Predictions of a model fitted to DFT for known or invented materials.

Calculations on Mg4Si3P3Pd18Au2 (No. 2) with ML-r2SCAN yield a DOS at E_F of 0.296 per eV per atom.